Machine-learning estimates, not calculations

| Formula | Theory | Interfacial work of separation [J m⁻²] |
|---|---|---|
| BaMg$_2$P$_2$(0001)/Ge(111) | ML-estimated r2SCAN+rVV10 | 1.1 |